Approximate values from a learned model for real and hypothetical materials (not simulated directly)

| Formula | Space group | Case | Theory | Result |
|---|---|---|---|---|
| (201̄) monoclinic Cs₅O₂ surface | C2/c | - | ML-RPBE | E_ads(N) from RPBE 1.3 eV |
| (120) tetragonal Mg₅AgIn₈ surface | I4̄ | - | ML-RPBE | RPBE adsorption energy of CH₃ 0.8 eV |
| TiCo3 | Fm-3m | (331) surface | an ML model of the study of adsorption in HSE06 (starting from r2SCAN's structures) | HSE06 adsorption energy of CO -2.3 eV |
| (201̄) monoclinic Mo₂CuGe₂ surface | C2/m | - | an ML model of the study of adsorption in HSE06 (starting from r2SCAN's structures) | HSE06 adsorption energy of S -1.5 eV |
| (0001) trigonal TiFe₃Te₄ surface | P3̄c1 | - | ML-r²SCAN | E_ads of NH₃ (r2SCAN) -0.6 eV |
| (001) scheelite-type zirconium orthogermanate surface | - | - | an ML model of the study of adsorption in HSE06 (starting from r2SCAN's structures) | HSE06 adsorption energy of NH₃ -1.0 eV |
| (112̄1) hexagonal CdNiAs surface | P6̄2m | - | ML-RPBE | E_ads(S) from RPBE -0.7 eV |
| ZrSb3 | Cmmm | (010) surface | an ML model of the study of adsorption in HSE06+D4 (starting from r2SCAN's structures) | HSE06+D4 adsorption energy of hydrogen 0.2 eV |
| (001) tetragonal TiV₃C₄ surface | I4/mmm | - | an ML model of the study of adsorption in HSE06+D4 (starting from r2SCAN's structures) | HSE06+D4 adsorption energy of hydrogen -0.1 eV |
| SrTi18Al21Sn2Hg2 | R-3m | (01-15) surface | ML-RPBE | E_ads(N) from RPBE -2.1 eV |
| Y5Zr5As8C4 | C2/m | (13-2) surface | ML-r²SCAN | r²SCAN adsorption energy of F -2.2 eV |
| (110) monoclinic Mg₁₄AlCu₃₅P₇ surface | C2/m | - | ML-r²SCAN | E_ads of OOH (r2SCAN) 2.1 eV |
| (110) tetragonal Li₃Pd₂H₇ surface | I4/mmm | - | ML-RPBE | E_ads(H) from RPBE 0.1 eV |
| (170) orthorhombic HfV₂Ga surface | Cmcm | - | ML-BEEF-vdW, on RPBE's structures | ΔE_ads of H* (DFT, BEEF-vdW) -1.0 eV |
| (101̄0) hexagonal ScNi₅ surface | P6/mmm | - | ML-r²SCAN | E_ads of H₂O (r2SCAN) -0.9 eV |
| (113) triclinic W₁₃Si₂ surface | P1̄ | - | ML-r²SCAN | E_ads of H₂O (r2SCAN) -0.8 eV |
| (101) tetragonal Nb₂Ni₂Rh surface | P4/mbm | - | ML-RPBE | E_ads(H) from RPBE -0.7 eV |
| (101) monoclinic CrNi₃Si₂ surface | C2/m | - | ML-r²SCAN | r²SCAN adsorption energy of F -1.2 eV |
| (301) tetragonal GaPd₈ surface | I4/mmm | - | ML-RPBE | E_ads(O) from RPBE 1.3 eV |
| (001) tetragonal CaPdS₃ surface | I4mm | - | an ML model of the study of adsorption in HSE06+D4 (starting from r2SCAN's structures) | ΔE_ads(CO) at the HSE06-D4 level -0.5 eV |
| (100) monoclinic HfSi₄P surface | C2/c | - | ML-RPBE | E_ads(Cl) from RPBE -1.1 eV |
| monoclinic zirconium triselenide (ZrSe₃) | P2₁/m | (100) facet | an ML model of the study of adsorption in HSE06 (starting from r2SCAN's structures) | HSE06 adsorption energy of H 0.7 eV |
| (100) orthorhombic Ta₅Ge surface | Pnna | - | ML-RPBE | E_ads(O) from RPBE -2.4 eV |
| CaAl2P2 | P63/mmc | (11-24) surface | an ML model of the study of adsorption in HSE06+D4 (starting from r2SCAN's structures) | HSE06+D4 adsorption energy of sulfur -1.7 eV |
| (100) orthorhombic PrNiSi₃ surface | Cmmm | - | ML-RPBE | E_ads(N) from RPBE -0.8 eV |
| La4CoC3 | Pm-3m | (210) surface | an ML model of the study of adsorption in HSE06 (starting from r2SCAN's structures) | HSE06 adsorption energy of H -0.9 eV |
| Ba5Ge3 | I4/mcm | (112) surface | ML-r²SCAN | E_ads of CO (r2SCAN) -1.5 eV |
| Mg4Nb4Cu4Se9O9 | Pm | (001) surface | an ML model of the study of adsorption in HSE06 (starting from r2SCAN's structures) | HSE06 adsorption energy of OH 1.3 eV |
| (0001) rhombohedral Mg₁₆Al₁₃ surface | R3m | - | ML-RPBE | E_ads(C) from RPBE 2.9 eV |
| triclinic bismuth(III) azide (Bi(N₃)₃) | P1̄ | (010) facet | ML-r²SCAN | r²SCAN adsorption energy of S 0.6 eV |
| rhombohedral iron(III) borate (FeBO₃) | R3̄ | (0001) facet | ML-r²SCAN | r²SCAN adsorption energy of H -0.4 eV |
| CaHf3OsN3 | I4/mmm | (001) surface | an ML model of the study of adsorption in HSE06 (starting from r2SCAN's structures) | HSE06 adsorption energy of O -0.2 eV |